ML-r2SCAN shifted to the HSE06 gap gives Sr7Ti6Nb4Si2O33 (Pnma) a birefringence at 589 nm of 0.066.

ML-r2SCAN shifted to the HSE06 gap predicts that Ag2FrF3 (Immm, orthorhombic) has a birefringence at 589 nm of 0.0245.

ML-r2SCAN+rVV10 shifted to the HSE06 gap gives RbCu2IBrF (P-1) a birefringence at 589 nm of 0.124.

ML-r2SCAN+rVV10 shifted to the HSE06 gap predicts that Li2CdSiTe4 (I-42m) has a birefringence at 589 nm of 0.084.

ML-r2SCAN shifted to the HSE06 gap predicts that Nb3PaO10 (P-4b2, tetragonal) has a birefringence at 589 nm of 0.113.

ML-r2SCAN shifted to the HSE06 gap gives PdBa2H4 (Pnma, orthorhombic) a birefringence at 589 nm of 0.124.

ML-r2SCAN+U shifted to the HSE06 gap predicts that Cu4U3Li4O17 (P4/mmm, tetragonal) has a birefringence at 589 nm of 0.53.

ML-r2SCAN+U shifted to the HSE06 gap predicts that PdCoSc2O6 (P2_1/c, monoclinic) has a birefringence at 589 nm of 0.168.

ML-r2SCAN shifted to the HSE06 gap gives Ba3UPu2O9 (C2/m) a birefringence at 589 nm of 0.28.

ML-r2SCAN+rVV10 shifted to the HSE06 gap gives S5As8 (C2/m, monoclinic) a birefringence at 589 nm of 0.48.

ML-r2SCAN+rVV10 shifted to the HSE06 gap predicts that SnSc2Rb2S6 (C2/m, monoclinic) has a birefringence at 589 nm of 0.29.

ML-r2SCAN+rVV10 shifted to the HSE06 gap predicts that Ni3TeAu12S10 (P21/c) has a birefringence at 589 nm of 0.56.